Estimates, from a fitted model

Figure 3. Structure of Lu₂Sn₂S₇, whose ML-estimated highest zone-center phonon frequency is 360 cm⁻¹.
ML-estimated highest optical phonon frequency of Fd-3m RbNbN₂ at 300 K: 912 cm⁻¹
Among its properties, NaNiPO₄ has an ML-estimated highest phonon frequency of 1100 cm⁻¹.
Among its properties, Gd0.98Eu0.02VO4 has an ML-estimated highest phonon frequency of 920 cm^-1.
Mg2As1.76P0.24O7 has an ML-estimated highest Γ-point phonon frequency of approximately 1117 cm⁻¹.
The ML-estimated highest optical mode frequency of PrAgC₂ at room temperature is 1400 cm⁻¹.